These calculated values have been blurred a little, so none is exact

- Hf0.5Zr0.5O2 in hafnia's polar orthorhombic form, with Hf and Zr in alternate (001) planes, C at an O site next to C in place of one O atom: approximate HSE06 (remark: the host may rearrange around C_O–C_O(+8); C_O–C_O(+8) may not be converged; the host may rearrange around C_O(+4); a level of C_O–C_O may be missing) complex binding energy, C_O(+4) + C_O(+4) → C_O–C_O(+8) -0.57 eV
- polar orthorhombic HfO2, Ta on Hf's site next to interstitial H: approximate HSE06 (remark: some electrons of Ta_Hf–H_i(-5) may be the host's own; some electrons of Ta_Hf(-4) may be the host's own) pair binding energy at total charge -5 0.06 eV
- m-ZrO2, complex of Ga replacing a Zr atom and Si in place of one Zr atom: approximate HSE06 fixed-charge binding energy for Ga_Zr(0) + Si_Zr(0) → Ga_Zr–Si_Zr(0) 0.65 eV
- c-Si, phosphorus atom occupying a silicon site next to an extra, interstitial carbon atom: approximate HSE06 energy gain upon P_Si(+1) + C_i(0) → P_Si–C_i(+1) -0.17 eV
- 4H-SiC (P63mc), As_Si-V_Si pair: approximate HSE06 (remark: As_Si–v_Si can rearrange into a lower defect; v_Si(-4) may not be converged; v_Si can rearrange into a lower defect) energy gain upon As_Si(+1) + v_Si(-4) → As_Si–v_Si(-3) 2.26 eV
- α-quartz SiO2, F_O substitution next to Hf replacing a Si atom: approximate HSE06 binding energy (positive if they attract) (F_O(+1) + Hf_Si(0) → F_O–Hf_Si(+1)) 1.13 eV